Surrogate-model predictions

Calculations on the -2 state of Ti substituting Y and migrating via a Y vacancy in YOF (R-3m) (rhombohedral) with surrogate HSE06 yield a migration barrier of 3.1 eV.
Calculations on Nb on Zn moving with a neighbouring V_Zn with charge +1 in ZnO (P63mc) (wurtzite) with ML-HSE06 yield an energy barrier for diffusion (excluding formation) of 1.73 eV.